A fitted model's guesses (not first-principles results)

Calculations on the (2 1 0) facet of MnRu₅Mg₂ in #115 with ML-r2SCAN meta-GGA yield a work function of 4.14 eV.
Calculations on the (1 0 0) facet of Ce₂ZrSe₅ in #62 (from the bulk band edges) with ML-HSE06 hybrid DFT yield an ionization potential of 5.22 eV.
Calculations on monolayer BiOCl on AuIn2(111) with ML-r2SCAN+rVV10 yield a unrelaxed work of separation of 0.27 J/m².
With ML-r2SCAN meta-GGA, we obtain for Gd2Zr2O7 in Pmm2 a formation energy of -3.75 eV/atom.
With ML-r2SCAN meta-GGA, we obtain for YTmIn₆ in #123 a bulk modulus of 62 GPa.
Calculations on RbCu2VTe4 in Ama2 with ML-r2SCAN meta-GGA yield an electron effective mass of 2.8 m_e.
Calculations on ScIF₂ in #40 with ML-HSEsol yield an electronic permittivity of 3.24.
With ML-r2SCAN meta-GGA, we obtain for Ba₂CaBi₂ in #36 an electron effective mass of 0.35 m_e.
Calculations on the (1 0 3) facet of Sc₃Al₄Zn₆Cu in #123 with ML-DFT-LDA yield a work function of 4.34 eV.
Calculations on Si on N's site in Ca3BN3 in P4/mmm with ML-HSE06 hybrid DFT (remark: further charges may be stable) yield a transition level above valence band (0/-1) of 0.37 eV.
Calculations on LiCa6Ac(PoO3)8 in I-4 with ML-r2SCAN+U yield a shear modulus of 39.6 GPa.
Calculations on CaPd3Hg2 in P-31m with ML-r2SCAN, quasi-harmonic to first order yield a mean linear thermal expansion at 300 K by r2SCAN of 18.0 10⁻⁶/K.
Calculations on the Na(110)/ZnAl₂O₄(001) interface with ML-r2SCAN+rVV10 (remark: this method failed a lab check) yield a work of separation of 0.65 J/m².
Calculations on C2/m Sc₂Si₂O₇(110) with a R-3m Ti₅Al₂C₃(0001) overlayer with ML-r2SCAN+rVV10 (remark: this method failed a lab check) yield a work of separation of 2.13 J/m².
Calculations on a dilute B solute in Zr in P6/mmm with ML-r2SCAN meta-GGA yield a heat of solution from its element of 0.11 eV.
With ML-r2SCAN meta-GGA, we obtain for the (2 1 1) facet of Y₂BiThO₄ in #123 a work function of 3.01 eV.
Calculations on ScHf₃C₄ in #13 with ML-r2SCAN, quasi-harmonic to first order yield a mean linear thermal expansion at 300 K by r2SCAN of 6.0 10⁻⁶/K.
Calculations on the (0 1 1) facet of Ca₂HfO₄ in #26 with an ML model of the study of adsorption in HSE06 (starting from r2SCAN's structures) yield an adsorption energy of O by HSE06 of 1.97 eV.
With ML-r2SCAN meta-GGA, we obtain for crystalline YN deposited on a-Al₂O₃, interfacial oxygen 4.5 nm⁻² (remark: a learned potential made the glass) a unrelaxed work of separation of 3.53 J/m².
Calculations on K₃Rb₃In₂N₄ in #72 (for T = 300 K) with ML-r2SCAN+rVV10 yield an isotopically pure lattice thermal conductivity of 1.10 W/(m K).
With ML-r2SCAN+rVV10, we obtain for ordered ZrSe₁.₅S₁.₅ in #6 a hole mass of 0.62 m_e.
With ML-r2SCAN+rVV10, we obtain for amorphous SiO₂-TiO₂-HfO₂-Ta₂O₅ (molar ratio 33.3:32.2:23.3:11.1) (remark: a learned potential made the glass) a density of 5.29 g/cm³.
With ML-r2SCAN+rVV10 with HSE06 band edges, we obtain for Pnma SrIn₂O₄(100) on I-42d CuGaSe₂(101) a valence offset (film less substrate) of -2.27 eV.
Calculations on amorphous Si₀.₆₅Sc₀.₃₅O₁.₀₁N₀.₅₄ with ML-r2SCAN with HSE06's shift (remark: a learned potential made the glass; this method failed a lab check) yield a predicted Tauc gap of 4.58 eV.